Learned estimates of DFT results for known or invented materials (not simulated directly)

| Crystal | Symmetry | Case | Theory | Remark | Result |
|---|---|---|---|---|---|
| Ti3CsTe | Pnma | (103) surface | ML-r²SCAN | - | specific surface energy 0.36 J/m² |
| Ge–Te–Se glass (32 at.% Ge, 64 at.% Te and 4 at.% Se) | - | - | ML-r2SCAN+rVV10 | a learned potential made the glass | elastic modulus (E) 21.4 GPa |